Estimated by a model fitted to DFT

| formula | method | remark | work of separation [J/m^2] |
|---|---|---|---|
| cubic K (100) deposited on cubic VRh$_{3}$ (100) | ML-estimated r2SCAN+rVV10 | - | 1.32 |
| hexagonal LaZn$_{5}$ (0001) deposited on tetragonal TmOI (001) | ML-estimated r2SCAN+rVV10 | this method failed a lab check: work of separation | 0.58 |
| Cmcm ZrSi(001) on Cmcm VB(001) | ML-estimated r2SCAN+rVV10 | - | 3.65 |
| monoclinic BiO$_{2}$ (100) deposited on tetragonal SrCu$_{2}$O$_{2}$ (100) | ML-estimated r2SCAN+rVV10 | - | 1.25 |